Predictions of a model fitted to DFT for materials that may not exist (not first-principles results)

Calculations on KNbO3/K0.5Ag0.5Ta0.25Sb0.75O3 on NaSbO3(001) with an ML model of a dielectric-dependent hybrid + SOC (remark: this method failed a lab check) yield a conduction band discontinuity ΔEc (positive if higher in K0.5Ag0.5Ta0.25Sb0.75O3) of 0.18 eV.